Estimates, from a fitted model

Columns: ML-estimated high-frequency dielectric constant; ML-estimated enthalpy of formation from the elements [eV/atom]; ML-estimated band gap E_g [electronvolts]; ML-estimated hardness [GPa]
Pb$_{2}$CaF$_{10}$ = 2.30 -2.47 4.41 1.7
Ge$_{2}$Bi$_{2}$Te$_{4}$S = 29.4 -0.27 0.44 0.73
Xe0.98I0.02N2 = 3.84 0.32 2.91 1.5
NiO$_{4}$Sm$_{2}$ = 4.67 -3.02 3.40 7.1
CuV$_{2}$O$_{5}$ = 5.8 -2.07 1.17 6.5
Sn$_{3}$Mn$_{2}$Nd$_{8}$S$_{20}$ = 6.8 -1.73 1.70 3.4
selenium hexafluoride (C2/m, #12) = 1.93 -1.62 6.81 0.9
Tm$_{3}$NdS$_{6}$ = 6.5 -2.35 2.29 3.4
Ti$_{0.987}$Ge$_{0.02}$S$_{2}$ = 14.9 -1.42 0.76 1.6
WCr$_{2}$O$_{4}$ = 5.8 -2.14 1.83 15
Y$_{6}$Ca$_{6}$S$_{17}$ = 5.2 -2.31 3.04 2.8
Pb0.49Sn0.51Se = 24.6 -0.46 0.23 0.54
Fe$_{2}$Se$_{3}$O$_{8}$ (P6$_{3}$mc, #186) = 3.85 -1.16 2.68 2.8
Hg$_{2}$Sr$_{3}$Br$_{6}$I$_{2}$ = 3.87 -1.71 3.20 0.61
DyH3 = 7.0 -0.63 2.55 6.7
Hg$_{0.99}$Ni$_{0.01}$Cl$_{2}$ = 3.51 -0.76 4.30 0.36
GdKO$_{2}$ (R-3m, #166) = 3.53 -3.00 5.28 3.5
TiCa$_{2}$O$_{4}$ (I4/mmm, #139) = 4.47 -3.42 3.67 7.2
Al$_{0.2744}$Br$_{0.0056}$In$_{0.04}$Ga$_{0.68}$N = 4.80 -0.93 3.73 15
CeO$_{2}$N$_{0.0029}$Cl$_{0.0013}$ = 5.5 -3.78 3.27 9
Ge$_{3}$P$_{4}$ = 11.9 -0.09 1.15 6.5
Sr9Ag2Sn3I6Cl2 = 6.3 -1.47 1.17 1.3